These notes report only estimates from a machine-learned model of what the named methods would give, not calculations or measurements. Some random noise has been added.

For a system consisting of Sb on Si's site next to W on Si's site in diamond cubic Si (Fd-3m), the ML-predicted HSE06 binding energy (positive if they attract) (between neutral defects) is 1.2 eV.
We report the ML-predicted HSE06 binding energy (positive if they attract) (between neutral defects) for the Al-Y pair (Al_i–Y_Ge) in zinc-blende SiGe (compositionally ordered alloy) as 2.79 eV.
For reference, the ML-predicted HSE06 E_bind (neutral pair from neutral constituents, > 0 is attractive) for the As(Ge)-Pd(Si) complex in zinc-blende SiGe (F-43m, no. 216, an ordered alloy) is 1.7 eV.
The ML-predicted HSE06 value of the pairing energy for neutral pair from neutral constituents (positive = bound) for a Li_{i}-Mn_{Ge} pair in zinc-blende SiGe (an ordered alloy) is 1.7 eV.
According to ML-predicted HSE06, the total complex binding energy (summed formation energies of the neutral constituents minus that of the neutral cluster) for the dopant-decorated vacancy S3PV in diamond-cubic Ge (Fd-3m) equals 7.99 eV.
If you need the attachment energy (one extra neutral interstitial joining a neutral cluster, positive if bound) for the Mo interstitial attached to a dopant-vacancy complex of composition C4V in germanium (Ge), ML-predicted HSE06 gives about 4.06 eV.
What does ML-predicted HSE06 give for the binding energy (positive if they attract) (between neutral defects) of the Nb(i)–Nb(Ge) complex in Ge? 2.0 eV.
The ML-predicted HSE06 number for the pair binding energy (neutral pair from neutral constituents, > 0 is attractive) of the Te_Ge-Mn_i complex in diamond-cubic Ge (Fd-3m, No. 227) is 0.8 eV.
For a lithium interstitial defect paired with a hafnium interstitial defect (Li_i–Hf_i) in zinc blende Si0.5Ge0.5 (an ordered alloy), we find the ML-predicted HSE06 binding energy (positive if they attract) (between neutral defects) to be 1.04 eV.
The ML-predicted HSE06 pairing energy (neutral defects, > 0 is attractive) for C_Ge-Fe_i in zinc-blende SiGe (chemically ordered alloy) is 0.8 eV.
The ML-predicted HSE06 functional places the E_bind (isolated defects minus complex) for neutral pair from neutral constituents for scandium at an interstitial site paired with a scandium dopant on a germanium site in zincblende SiGe (F4̄3m, an ordered alloy) at 2.7 eV.
This section concerns Zr at an interstitial site trapped by a cluster of three Te substituted next to a vacancy in diamond cubic silicon, whose neutral-interstitial binding energy in ML-predicted HSE06 is 1.19 eV.
For the binding energy (neutral defects, positive means attraction) of the Re-Au pair (Re_Si–Au_Si) in zinc blende SiGe (ordered alloy phase), ML-predicted HSE06 yields 0.29 eV.
Going by ML-predicted HSE06, the binding energy (positive if they attract) (between neutral defects) for the Cd_Si–Ta_Ge pair in zinc-blende SiGe (alloy in an ordered configuration) should be about 0.6 eV.
In the ML-predicted HSE06 description of interstitial B next to interstitial Ti in diamond cubic Si (Fd-3m), the binding energy of the complex (positive = bound) for neutral defects is 1.9 eV.
With exchange and correlation described by ML-predicted HSE06, the binding energy (positive if they attract) (between neutral defects) for a pair made of gold at the silicon position and beryllium at the silicon position in zinc-blende Si0.5Ge0.5 (F-43m, cubic, ordered alloy) is 0.63 eV.
The ML-predicted HSE06 binding energy (positive if they attract) (between neutral defects) for Ba on Si's site next to Ru on Si's site in zinc-blende SiGe (F-43m, an ordered alloy) is 0.75 eV.
